crystal	symmetry	theory	bulk modulus B_0 [GPa]
ZrP3	Pm-3m	ML-r²SCAN	124
C16H10N4	P-1	ML-r²SCAN+rVV10	13.5
CaY2SnTe2	Cmcm	ML-r²SCAN	50.8
Ba4Te2I3	P-3m1	ML-r²SCAN	13.6
CsLi2As	Pmmn	ML-r²SCAN	18.5
In14RhHfW8O48	P2	ML-r²SCAN	183
Ni6SnSb2	Fmm2	ML-r²SCAN+D4	158
ordered HfZrGe0.5Si0.5	P4mm	ML-r²SCAN	134